Learned estimates of DFT results for real and hypothetical materials (not simulated directly):

Compound  Method  Remark  E [GPa]
amorphous Zr76Si24 oxide  ML-r2SCAN+rVV10  a learned potential made the glass  119